Calculated results with some random noise added

θ-aluminium oxide, migration of the Hf_Al–v_Al pair, charge state -2 by approximate r²SCAN -> energy barrier for migration along [0 1 0] 2.73 eV
InP in F-43m, Cl migration by the interstitial mechanism, zinc-blende, charge -1 by approximate r²SCAN -> three-dimensional migration energy 0.87 eV
polar orthorhombic hafnium dioxide, migration of the beryllium interstitial, charge state +2 by approximate r²SCAN -> energy barrier for migration along [0 0 1] 0.84 eV
hexagonal lanthanum(III) oxide, migration of the bromine interstitial, charge state +1 by approximate r²SCAN -> 2D migration barrier in the (0 0 1) plane 2.76 eV
zinc-blende aluminum arsenide, migration of the magnesium interstitial, charge state +2 by approximate r²SCAN -> three-dimensional migration energy 0.76 eV
MgO in Fm-3m, Ge migration by the interstitial mechanism, rock-salt, charge +2 by approximate r²SCAN -> three-dimensional migration energy 1.65 eV
rutile stannic oxide, migration of the Y_Sn–v_Sn pair, charge state -5 by approximate r²SCAN (remark: r2SCAN's barrier changed by -0.40 eV from the smaller supercell to the larger, so it may not be converged in the cell's size; The guest and the vacancy have formal charges of one sign, so they may repel, and be kept together only by the definition) -> three-dimensional migration energy 2.45 eV
wurtzite aluminum nitride, migration of the Mg_Al–v_Al pair, charge state -4 by approximate r²SCAN (remark: The guest and the vacancy have formal charges of one sign, so they may repel, and be kept together only by the definition) -> 2D migration barrier in the (0 0 1) plane 2.53 eV
4H-silicon carbide, migration of the arsenic interstitial, charge state +1, unpaired electrons: 2 by approximate r²SCAN (remark: If the spin changes on the way, to 0 unpaired electrons, the barrier in HSE06 could be as low as 3.06 eV) -> 2D migration barrier in the (0 0 1) plane 2.98 eV